ML-r²SCAN+rVV10 predicts that Be2STe (space group R3m) (temperature: 300) has an average lattice thermal conductivity κL at 300 K without isotope scattering (Boltzmann transport equation, r2SCAN) of 64 W/(m·K).